# Predictions of a model fitted to DFT for real and hypothetical materials (not first-principles results)

PtTe/HfSe2 monolayer
functional: ML-r2SCAN+rVV10
energy per unit area to separate the interface into unrelaxed slabs: 0.29 J/m²